Neural-network predictions for materials that may not exist (not calculations).

With ML-HSE06 hybrid DFT, we obtain for Ca4Y6Ga5Cu5 (space group P21/m) a predicted band gap of 0.00 eV.

Calculations on ScGaHfO5 (space group Cmc21) with ML-HSE06 hybrid DFT yield a predicted band gap of 5.79 eV.

Calculations on Ba1 O12 Ru4 (space group I4₁md) with ML-HSE06 hybrid DFT yield a predicted band gap of 0.04 eV.

Calculations on Cu1 Ga1 O3 S1 Sr2 (space group P4/nmm) with ML-HSE06 hybrid DFT yield a predicted band gap of 2.07 eV.

With ML-HSE06 hybrid DFT, we obtain for Al1 Li4 Nb1 O6 (space group P6̄2m) a predicted band gap of 4.95 eV.

Calculations on Mn1 Sn1 Ta1 Ti1 (space group Pmmm) with ML-HSE06 hybrid DFT yield a predicted band gap of 0.00 eV.

With ML-HSE06 hybrid DFT, we obtain for As5 I1 Sr8 (space group I4̄) a predicted band gap of 2.03 eV.

With ML-HSE06 hybrid DFT, we obtain for C₈H₇OS (space group P2₁) a predicted band gap of 3.57 eV.

With ML-HSE06 hybrid DFT, we obtain for coronene (C₂₄H₁₂) a predicted band gap of 3.20 eV.

Calculations on S29 Ta4 (space group P1) with ML-HSE06 hybrid DFT yield a predicted band gap of 2.24 eV.

With ML-HSE06 hybrid DFT, we obtain for K2 O10 U1 W2 (space group Pnma) a predicted band gap of 3.85 eV.

With ML-HSE06 hybrid DFT, we obtain for Ge3 La6 S2 Se1 (space group C2/m) a predicted band gap of 0.00 eV.

Calculations on Ac4 As1 S3 (space group R3̄m) with ML-HSE06 hybrid DFT yield a predicted band gap of 0.00 eV.

With ML-G0W0 with spin-orbit coupling, we obtain for Cs5 Te3 (space group I4/m) a predicted band gap of 2.04 eV.

With ML-HSE06 hybrid DFT, we obtain for C₆H₁₅N₃O₉ (space group P2₁/c) a predicted band gap of 5.49 eV.

Calculations on CuNiP2O7 (space group C2) with ML-HSE06 hybrid DFT yield a predicted band gap of 3.57 eV.

Calculations on Fr2CuBrF3 (space group Aea2) with ML-HSE06 hybrid DFT yield a predicted band gap of 3.52 eV.

Calculations on Ag1 Br4 Ca1 (space group P2₁3) with ML-HSE06 hybrid DFT yield a predicted band gap of 0.91 eV.

Calculations on Cu1 Fe1 Gd1 Mn3 O11 (space group P6₃mc) with ML-HSE06 hybrid DFT yield a predicted band gap of 1.60 eV.

Calculations on Al1 Mg1 O6 Sc1 Si1 (space group P2₁/c) with ML-HSE06 hybrid DFT yield a predicted band gap of 6.56 eV.

With ML-HSE06 hybrid DFT, we obtain for Sn1 Sr1 Te2 (space group P2₁/c) a predicted band gap of 1.42 eV.

Calculations on Ba6 O3 Sb2 (space group R3̄c) with ML-HSE06 hybrid DFT yield a predicted band gap of 1.77 eV.

With ML-HSE06 hybrid DFT, we obtain for La3O4F (space group R-3m) a predicted band gap of 5.42 eV.

Calculations on Dy2 Ge2 Ni1 O5 (space group Immm) with ML-HSE06 hybrid DFT (remark: 4f levels left out) yield a predicted band gap of 0.00 eV.

Calculations on O6 Si2 Sn1 (space group C2/c) with ML-DD-r2SCANH with spin-orbit coupling yield a predicted band gap of 7.55 eV.

With ML-GW (G₀W₀@r2SCAN), we obtain for Mn1 S4 Y2 (space group Pna2₁) a predicted band gap of 2.55 eV.

With ML-GW (G₀W₀@r2SCAN), we obtain for Al1 Na1 O4 Zr1 (space group Pnma) a predicted band gap of 6.66 eV.

With ML-HSE06 hybrid DFT, we obtain for Br1 H11 O2 Sr12 (space group P2₁) a predicted band gap of 0.07 eV.

Calculations on YAgMo2O8 (space group I-4m2) with ML-HSE06 hybrid DFT yield a predicted band gap of 3.46 eV.

Calculations on C2 Cr1 O6 Rb1 (space group R3̄c) with ML-HSE06 hybrid DFT yield a predicted band gap of 4.66 eV.

With ML-HSE06 hybrid DFT, we obtain for Mg1 Mo1 Se4 W1 (space group P2₁/m) a predicted band gap of 1.10 eV.

With ML-HSE06 hybrid DFT, we obtain for Cu2 Pb1 S3 Se1 Zn1 (space group Cm) a predicted band gap of 0.33 eV.